Values estimated by a neural network for possibly hypothetical materials (not calculations):

We ran ML-r2SCAN+U on magnesium gallium bismuth oxide (MgGaBiO4) (space group Imma, orthorhombic) and found that its formation energy per atom is -2.00 eV atom⁻¹. We ran ML-hybrid DFT (HSE06) on Pr2GeAs (space group Cmcm, orthorhombic) and found that its formation energy per atom is -1.32 eV atom⁻¹. When Se16O31 (space group C2, monoclinic) is calculated with ML-r2SCAN+rVV10, the formation energy per atom is -0.68 eV atom⁻¹. When the Mg-Cu-In compound Mg4Cu2In3 (space group C2/m, monoclinic) is calculated with ML-DFT (r2SCAN), the formation energy per atom is -0.07 eV atom⁻¹. We ran ML-DFT (r2SCAN) on zinc silicide (ZnSi23) (space group Pm-3n, cubic) and found that its formation energy per atom is 0.11 eV atom⁻¹. We ran ML-DFT (r2SCAN) on Li4HfSnPb2Se8 (space group C2/c, monoclinic) and found that its formation energy per atom is -1.08 eV atom⁻¹. We ran ML-DFT (r2SCAN) on Ag2HfO3 (space group P6322) and found that its formation energy per atom is -1.91 eV atom⁻¹. When the Ti-Au-Zn compound TiAu4Zn (space group C2/m, monoclinic) is calculated with ML-DFT (r2SCAN), the formation energy per atom is -0.33 eV atom⁻¹. We ran ML-DFT (r2SCAN) on H18Pt7C14N18O6 (space group P-1, triclinic) and found that its formation energy per atom is -0.16 eV atom⁻¹. When titanium aluminum germanide (Ti5AlGe3) (space group P6_3/mcm, hexagonal) is calculated with ML-DFT (r2SCAN), the formation energy per atom is -0.66 eV atom⁻¹. When cesium magnesium scandium sulfide (CsMgScS3) (space group Cmcm, orthorhombic) is calculated with ML-r2SCAN+rVV10, the formation energy per atom is -1.89 eV atom⁻¹. We ran ML-DFT (r2SCAN) on cesium titanium nitride (CsTi3N4) (space group P-6m2, hexagonal) and found that its formation energy per atom is -1.44 eV atom⁻¹.